- trigonal EuTc₂O₈ in P3̄m1, trigonal: ML-r2SCAN+rVV10 rigidity modulus 14.5 GPa
- ZrSn2Se6 in P-3m1: ML-r²SCAN formation energy -0.79 eV atom⁻¹